Estimates for ideal, clean interfaces

| formula | functional | remark | ideal work of separation [J m-2] |
|---|---|---|---|
| P$\bar{6}$m2 LiPd (0001)/P$\bar{3}$m1 Ti$_{2}$O (10$\bar{1}$0) stack | ML-predicted r²SCAN+rVV10 | - | 4.3 |
| Pm$\bar{3}$m TiRu (100)/P4/nmm SrHCl (001) stack | ML-predicted r²SCAN+rVV10 | this method failed a lab check: work of separation | 0.81 |
| Fm-3m ZrB12(111) on R-3m B6O(0001) | ML-predicted r²SCAN+rVV10 | this method failed a lab check: work of separation | 5.27 |
| C2/m Hf$_{2}$Te (100)/Fm$\bar{3}$m Ir (111) stack | ML-predicted r²SCAN+rVV10 | - | 3.56 |
| Pm-3m ThTe(110) on R-3m NaHoS2(10-14) | ML-predicted r²SCAN+rVV10 | this method failed a lab check: work of separation | 1.13 |
| Im$\bar{3}$m Li (111)/P6$_{3}$/mmc Na$_{3}$P (10$\bar{1}$0) stack | ML-predicted r²SCAN+rVV10 | this method failed a lab check: work of separation | 0.83 |
| Pnnm CrB$_{4}$ (001)/Pm$\bar{3}$m TiIr$_{3}$ (110) stack | ML-predicted r²SCAN+rVV10 | - | 4.59 |
| Pm$\bar{3}$m Pd$_{3}$Sn (111)/Fd$\bar{3}$m LaRh$_{2}$ (111) stack | ML-predicted r²SCAN+rVV10 | - | 2.75 |
| P$\bar{4}$m2 InGaAs$_{2}$ (100) [zincblende (110)]/R$\bar{3}$m B (10$\bar{1}$1) stack | ML-predicted r²SCAN+rVV10 | - | 1.78 |
| C2/m TaTe2(20-1) on Pm-3m LaCd(111) | ML-predicted r²SCAN+rVV10 | - | 1.53 |
| Fd$\bar{3}$m LaRu$_{2}$ (111)/Pm$\bar{3}$m NbIr$_{3}$ (100) stack | ML-predicted r²SCAN+rVV10 | - | 3.7 |
| Fd$\bar{3}$m ZnGa$_{2}$O$_{4}$ (110)/P4/nmm CaHBr (001) stack | ML-predicted r²SCAN+rVV10 | - | 0.32 |